Surrogate-model predictions

Calculations on a film of Hf$_2$Te (001) on SrO (100) with surrogate r2SCAN+rVV10 (remark: this method failed a lab check: work of separation) yield a work of separation W$_{sep}$ of 1.01 J/m2. Calculations on a film of HfB$_2$ (11$\bar{2}$0) on LaCu$_2$ (10$\bar{1}$1) with surrogate r2SCAN+rVV10 yield a work of separation W$_{sep}$ of 3.27 J/m2.